Crystal & Space group & System & Theory & Remark & Result \\
\hline
amorphous SiO$_{2}$/HfO$_{2}$ with a mixed-oxide dipole layer (50% Gd, 50% Ho) & - & - & ML-DFT-r2SCAN & a learned potential made the glass; this method failed a lab check; the HfO2 is largely crystalline & ΔV$_{T}$ -0.389 V \\
iridium (Ir) & P6$_{3}$/mmc, hexagonal & isolated Cu solute atom & ML-DFT-r2SCAN & - & enthalpy of dissolution of the solute from its elemental form 0.42 eV \\
Sr$_{5}$Ce$_{3}$HfBeS$_{14}$(010) surface & P$\bar{1}$, triclinic & - & ML-r2SCAN+rVV10 & - & ionisation energy 5.35 eV \\
monolayer α-In2Se3 (tetrahedral In down) on W(110) & - & - & ML-r2SCAN+rVV10 with HSE06 band edges & this method failed a lab check & φ$_{Bn}$ 0.49 eV \\
K$_{6}$Y$_{3}$BiAs$_{6}$Pd$_{15}$Au$_{4}$ & I4/mmm, tetragonal & neutral vacancy on the Pd sublattice (V$_{Pd}$), Pd-rich regime & ML-DFT-r2SCAN & - & E$_{f}$ 0.68 eV \\
Co3Mg2SbO6 & R-3c & (11-20) surface & ML-DFT-r2SCAN & - & ionisation energy 4.18 eV \\
Sc$_{2}$TiRh$_{3}$ & Cmmm, orthorhombic & - & ML-DFT-r2SCAN & - & estimated electronic band gap 0.00 eV \\
Lu$_{3}$CuO$_{6}$ & P$\bar{1}$, triclinic & - & ML-DFT-r2SCAN & - & high-frequency dielectric constant ε$_{∞}$ (r2SCAN) 5.79 \\
Li$_{2}$PbZrF$_{8}$ & I$\bar{4}$, tetragonal & - & ML-DFT-r2SCAN & - & hole effective mass m$_{h}$* 6.0 m₀ \\
HfTiS & P4/nmm, tetragonal & - & ML-DFT-r2SCAN & - & bulk resistivity at room temperature 30.6 μΩ-cm \\
Ta$_{3}$Fe$_{8}$Cr & P3m1, trigonal & - & ML-DFT-r2SCAN & - & ω$_{p}$ 2.30 eV \\
Ca$_{2}$Mn$_{2}$Cu$_{15}$ & R$\bar{3}$m, rhombohedral & neutral vacancy on the Cu sublattice (V$_{Cu}$), Cu-rich regime & ML-DFT-r2SCAN & - & E$_{f}$ 0.98 eV \\
MgSb$_{2}$ & Pnma, orthorhombic & Mg_Sb–Sb_Mg double antisite, charge: 0 & ML-DFT-r2SCAN & - & ΔE for site exchange of a nearby atom pair 1.46 eV \\
HfTa$_{3}$NbIn$_{3}$Bi$_{3}$O$_{21}$ & C2/m, monoclinic & - & ML-DFT-r2SCAN & - & hole effective mass m$_{h}$* 2.39 m₀ \\
La$_{12}$OF$_{34}$ & I4mm, tetragonal & - & ML-DFT-HSE06 & - & estimated electronic band gap 7.38 eV \\
rock-salt thorium monophosphide (100)/cubic FeCo(110) junction & - & - & ML-r2SCAN+rVV10 & this method failed a lab check & work of separation W$_{sep}$ 2.53 J/m2 \\
amorphous Y47Si41Al12 oxide & - & - & ML-DFT-r2SCAN & a learned potential made the glass & estimated bandgap energy with band tails included 4.59 eV \\
ScTi$_{4}$Mn$_{2}$(01$\bar{1}$2) surface & R$\bar{3}$m, rhombohedral & - & ML-DFT-r2SCAN & - & specific surface energy 1.73 J/m2 \\
interface between cerium(001) and rutile-type magnesium fluoride (110) & - & - & ML-r2SCAN+rVV10 with HSE06 band edges & - & φ$_{Bn}$ 1.90 eV \\
La$_{2}$MgSiN$_{4}$ & P2$_{1}$/m, monoclinic & - & ML-DFT-r2SCAN & - & high-frequency dielectric constant ε$_{∞}$ (r2SCAN) 6.61 \\
Bi$_{12}$Te$_{7}$As$_{4}$Se & C2/c, monoclinic & - & ML-r2SCAN+rVV10 & - & E$_{form}$ -0.13 eV atom⁻¹ \\
non-crystalline YSeS (atomic ratio Y:Se:S = 48:21:31) & - & - & ML-r2SCAN+rVV10 & a learned potential made the glass & E 68 GPa \\
In$_{0.5}$Al$_{0.25}$Ga$_{0.25}$As/In$_{0.1875}$Ga$_{0.8125}$As$_{0.25}$Sb$_{0.75}$ heterojunction, pseudomorphic on InP$_{0.75}$Sb$_{0.25}$(001) & - & - & ML-HSE06 with spin–orbit coupling & this method failed a lab check & conduction-band edge of In$_{0.1875}$Ga$_{0.8125}$As$_{0.25}$Sb$_{0.75}$ above that of In$_{0.5}$Al$_{0.25}$Ga$_{0.25}$As 0.25 eV \\